1. TlCdAs3O9 (Pnma, orthorhombic): ML-r2SCAN+U m_e* 0.86 m_e
2. K2RbMoBr6 (Fm-3m): ML-r2SCAN+U+rVV10 m_e* 1.07 m_e
3. NaHF2 (R-3m): ML-r²SCAN m_e* 0.60 m_e
4. CuGeBr3 (C2/m, monoclinic): ML-r2SCAN+rVV10 m_e* 0.54 m_e
5. Ba4NiTa10O30 (C2, monoclinic): ML-r2SCAN+U m_e* 1.40 m_e
6. CaFeTaO6 (P312, trigonal): ML-r2SCAN+U m_e* 6.4 m_e
7. K2Cu2ThTe4 (C2/m, monoclinic): ML-r2SCAN+rVV10 m_e* 0.55 m_e
8. Cu2CrV3(AsO4)6 (Pna21, orthorhombic): ML-r2SCAN+U m_e* 12.6 m_e
9. Rb4Li3Np3BeCl21 (C2/m, monoclinic): ML-r2SCAN+rVV10 m_e* 26.3 m_e
10. Zn2Si2Bi6O15 (P321, trigonal): ML-r²SCAN m_e* 0.93 m_e
11. Cu2Cd3Br8 (C2/m, monoclinic): ML-r2SCAN+rVV10 m_e* 0.29 m_e
12. Na2CdI2Cl2 (I4/mmm, tetragonal): ML-r2SCAN+rVV10 m_e* 0.40 m_e
13. Sb2Te21As8Pt4 (P-1, triclinic): ML-r2SCAN+rVV10 m_e* 0.33 m_e
14. Ag2Cr3SbS8 (R-3m, rhombohedral): ML-r²SCAN m_e* 0.39 m_e
15. Ge4V4Re2O25 (P-1): ML-r2SCAN+rVV10 m_e* 6.9 m_e
16. Rb3SrLi2Se2Cl15 (P3m1): ML-r2SCAN+rVV10 m_e* 1.23 m_e
17. C4H8F2O6Pb2S2 (C2/c, monoclinic): ML-r2SCAN+rVV10 m_e* 2.04 m_e
18. Li3Tl2Cl5 (C2/m): ML-r2SCAN+rVV10 m_e* 0.65 m_e
19. Na3Y4Ag2P3S8 (P-1, triclinic): ML-HSE06 with spin–orbit coupling m_e* 0.74 m_e
20. Cs9Pu2Mn3SCl22 (P21/m, monoclinic): ML-r2SCAN+U m_e* 32 m_e
21. Ca2AlTaO6 (Fm-3m, cubic): ML-r²SCAN m_e* 1.10 m_e
22. K2PuCl6 (P-3m1): ML-r2SCAN+rVV10 m_e* 15.8 m_e
23. CaCd2F6 (I-4c2, tetragonal): ML-r2SCAN+rVV10 m_e* 0.50 m_e
24. CsTaN2 (I-42d, tetragonal): ML-r²SCAN m_e* 0.56 m_e